| Crystal | Space group | System | Functional | Remark | Result |
|---|---|---|---|---|---|
| Be2CON2 | P6_3mc | - | ML-DD-r²SCANH with spin-orbit coupling | - | predicted band gap 5.75 eV |
| K2NaCrH6 | Fm-3m | - | ML-r²SCAN | - | hole mass 31.0 m_e |
| Co4Au5 (411) | I4/mmm | - | ML-r²SCAN | - | surface energy 1.18 J/m² |
| BeSiN2 | I-42d | - | ML-r²SCAN | - | shear modulus 190 GPa |
| Ti3Pt5 on AlGaN2(0001) | - | - | ML-r²SCAN | - | interface energy 1.45 J/m² |
| Cs2SnIBrCl2 | I4mm | - | ML-HSE06 | - | electronic permittivity 3.83 |
| SrSn3O4 | P-62c | boron at an interstitial site (B_i) | an ML model of the study of a defect (r²SCAN, against HSE06's band edges) | further charges may be stable | defect's formation energy in mid-gap, under the growth that favours it 3.82 eV |
| MgTiCu4Pd2 | P4/mmm | - | ML-r²SCAN | - | predicted band gap 0.00 eV |
| hcp Tl(10-10)/tetragonal MgH2(100) junction | - | - | ML-r²SCAN+rVV10 | this method failed a lab check | work of separation 0.34 J/m² |
| CsKAl6O4N4 | C222 | - | ML-r²SCAN | - | electronic permittivity by r2SCAN 3.39 |
| Nb4GaC2 (130) | Cmcm | - | ML-RPBE | - | adsorption energy of H by RPBE -1.18 eV |
| TiZn2 (11-20) | P6_222 | - | ML-r²SCAN | - | surface energy 1.68 J/m² |
| Ba3Sn3Bi4 (001) | P2/m | - | ML-RPBE | - | adsorption energy of O by RPBE -0.08 eV |
| Ge7Ga | Fm-3m | - | ML-r²SCAN | - | predicted band gap 0.00 eV |
| a-Se-Sb-Hg (23 at.% Sb and 14 at.% Hg, balance Se) | - | - | an ML model of a learned potential | - | density 5.16 g/cm³ |
| Rh3Ir–amorphous HfO2 interface | - | - | ML-r²SCAN | a learned potential made the glass; this method failed a lab check | effective work function 4.69 eV |
| Zr2InN (0001) | P6_3/mmc | - | ML-RPBE | - | adsorption energy of O by RPBE -3.15 eV |
| P4/mbm V3B2(201) on I4/mmm Sr2TiO4(110) | - | - | ML-r²SCAN+rVV10 | this method failed a lab check | work of separation 1.90 J/m² |
| TaVW | Cm | - | ML-r²SCAN | - | formation energy -0.06 eV per atom |
| interface of BaxSr1−xZrO3 (x = 0.5) with LaInO3 (substrate: LaScO3(001)) | - | - | an ML model of a dielectric-dependent hybrid + spin-orbit coupling | this method failed a lab check | hole barrier from the first layer into the second -0.63 eV |
| Li5Cd4In2VS12 | P2 | - | ML-HSE06 | - | predicted band gap 1.73 eV |
| Ag(O2)2F | C2/m | - | ML-HSE06 | - | predicted band gap 2.21 eV |
| SrGaAl (101) | P4/nmm | - | ML-r²SCAN | - | surface energy 0.80 J/m² |
| hexagonal Pd2Si(11-21)/cubic CaO(100) junction | - | - | ML-r²SCAN+rVV10 | this method failed a lab check | work of separation 1.05 J/m² |